Machine-learning estimates, not calculations

| crystal | theory | remark | result |
|---|---|---|---|
| AgAlTe<sub>2</sub>(101) with an AlGaAs<sub>2</sub>(100) [zincblende (110)] overlayer | ML-predicted r2SCAN+rVV10 | - | work of separation per unit area 0.71 J/m² |
| Fm-3m TbTe(100) on Fm-3m Pd(100) | ML-predicted r2SCAN+rVV10 | - | work of separation per unit area 2.91 J/m² |
| LaOBr(001) with a cubic C(110) overlayer | ML-predicted r2SCAN+rVV10 | - | work of separation per unit area 0.25 J/m² |
| InBO<sub>3</sub>(10-14) with a cubic C(100) overlayer | ML-predicted r2SCAN+rVV10 | - | work of separation per unit area 1.9 J/m² |
| Pd(111) with a ThTe(111) overlayer | ML-predicted r2SCAN+rVV10 | - | work of separation per unit area 4.07 J/m² |
| Pb<sub>2</sub>OClF(010) with a Rb<sub>2</sub>PtS<sub>2</sub>(013) overlayer | ML-predicted r2SCAN+rVV10 | - | work of separation per unit area 0.56 J/m² |
| ThN(111) with a WB(001) overlayer | ML-predicted r2SCAN+rVV10 | - | work of separation per unit area 4.02 J/m² |
| W(110) deposited on Ti-terminated PbTiO<sub>3</sub>(100) | ML-predicted r2SCAN+rVV10 | this method failed a lab check: a work of adhesion's change between two substrates | interface separation energy 2.44 J/m² |